Output of a DFT surrogate for possibly hypothetical materials (not simulated directly).

According to ML-r²SCAN+rVV10, CsBa$_{3}$LiMn$_{3}$PbSe$_{8}$ (space group P2$_{1}$/c) (remark: without LO-TO splitting) has a top zone-centre optical mode of 297 cm-1.

At the ML-DFT-r2SCAN level, ZnTlON (space group Pmc2$_{1}$) (remark: without LO-TO splitting) shows a top zone-centre optical mode of 638 cm-1.

According to ML-DFT-r2SCAN, Ti$_{3}$Al$_{6}$Ga$_{15}$N$_{8}$ (space group Cmmm) (remark: without LO-TO splitting) has a top zone-centre optical mode of 726 cm-1.

At the ML-r²SCAN+rVV10 level, AmTh$_{2}$CuBi$_{4}$ (space group Imm2) (remark: without LO-TO splitting) shows a top zone-centre optical mode of 142 cm-1.